Cu24As7S32At (Cm)
functional: ML-hybrid DFT (HSE06)
estimated band gap: 0.76 eV